Estimates, from a fitted model

For each compound: ML-estimated fundamental gap [eV]; ML-estimated shear modulus [GPa]; ML-estimated total thermal conductivity [W/(m K)]
SnCl₃: 3.78 6.8 0.8
Sr₂NbRhO₆: 1.94 77 3.3
Li2Cr(SO4)2: 3.43 29.5 2.8
Sr0.98La0.02SnO3: 4.39 85 4.0
InCl₃ (space group R3̄): 4.98 8.1 1.7
BS0.03N0.97: 5.64 172 150
NaSi₂BiO₆: 4.04 39.4 1.8
Zn₀.₁Mn₀.₉Ga₂Se₄: 2.53 21.5 2.7
Ba₁.₈Sr₀.₂CdTeO₆ (space group I4/m): 3.50 56 2.4
AgCdPS3: 2.58 16.9 0.69
Cu₆VNbS₈: 1.76 24.6 3.2
Na2SrSiS4: 4.33 18.6 1.5
Tb₁.₉₂Y₀.₀₈SO₂: 4.36 68 6.3
NaYSiTe₄: 1.50 11.4 0.8
Fe₄Si₃O₁₂ (space group I4̄3d): 2.51 73 6.8
LaCdPO: 1.97 43.6 3.4
KSnAsO₅: 3.95 36.8 3.2
Ga4Sn0.2Ti0.8O8: 3.77 76 4.0
LaInSe3: 1.19 25.2 0.8
CsYSe₄: 1.77 16.7 0.9
TiHg₀.₈Fe₀.₂O₃: 2.35 56 1.7
SbBr (space group Cmcm): 1.11 8.0 1.1
MnTiN₂: 1.13 115 13
Ge₀.₇₇Sn₀.₂₃S: 1.43 20.0 1.0
O4BrN: 3.75 8.9 1.7
Lu(BS2)3: 2.74 25.2 2.5
BaCd2S3: 2.79 22.4 1.3
Nb₂O₁.₂₅Se₃.₇₅: 0.79 24.2 1.9
Li1.9Sc0.1CaSi: 1.06 27.6 2.1
CsAlSn₂S₆: 2.81 13.9 0.8
Li2EuGaS4: 2.32 24.0 2.5
K₂GaCu₂Se₄ (space group P4₂/mcm): 1.67 14.1 1.0